At the ML-r2SCAN level, LaTa3N6 [P21/m] shows a wavenumber of the most intense infrared band of 219 cm^-1.